Estimated by a model fitted to DFT

Compound; Symmetry; System; Theory; Result
monoclinic HfO2; P21/c; Ni_Hf substitution next to yttrium substituting for hafnium; ML-HSE06; complex binding energy with E_F at mid-gap -0.23 eV
4H-SiC; -; nearest-neighbor pair of Se at a C site and La at a Si site; ML-estimated HSE06; reaction energy gain for La_Si(-1) + Se_C(+2) → La_Si–Se_C(+1) 1.42 eV
HfZrO4; Pc; Ti_Zr-Li_i complex, an ordered alloy; ML-estimated HSE06; E_B (neutral) 2.09 eV
beta-Ga2O3; C2/m; complex of magnesium in place of one gallium atom and substitutional sodium on the gallium sublattice; ML-estimated HSE06; energy lowering upon pairing, Mg_Ga(0) + Na_Ga(0) → Mg_Ga–Na_Ga(0) 0.81 eV